Task: estimate the ML model of the study of adsorption in HSE06 (starting from r2SCAN's structures) result for MoTa3Si8(021) (space group Cmmm).
Answer: Ead of Cl using HSE06 -1.3 eV

Task: estimate the ML model of the study of adsorption in HSE06 (starting from r2SCAN's structures) result for CuReTa(10-11) (space group P-6m2).
Answer: OH adsorption energy (HSE06) -1.7 eV

Task: estimate the ML-RPBE result for SnInNi3S2(0001) (space group R-3m).
Answer: nitrogen adsorption energy calculated with the RPBE functional 1.5 eV

Task: estimate the ML-RPBE result for Pr3Ga12Si2B3Pt10(20-21) (space group P-3m1).
Answer: E_ads of CH3 (RPBE) 0.4 eV